Machine-learning estimates, not calculations

formula & theory & remark & result \\
\hline
MgNb₂O₆ (010) (Pbcn)/NiSi₃P₄ (102) (I-42m) & ML-r2SCAN+rVV10 & - & work of interfacial separation 1.06 J/m² \\
Cu3Au(111) on B-ended AlB2(0001) (aluminium diboride structure) & ML-r2SCAN+rVV10 & this method has passed no lab check, and failed one on pairs that react & work of separation (WoS) 2.77 J/m² \\
VTc (110) (Pm-3m)/Sr₃P₄ (100) (Fdd2) & ML-r2SCAN+rVV10 & this method failed a lab check: work of separation & work of interfacial separation 2.82 J/m² \\
OsSb₂ (010) (Pnnm)/CuInS₂ (101) (I-42d) & ML-r2SCAN+rVV10 & - & work of interfacial separation 0.91 J/m² \\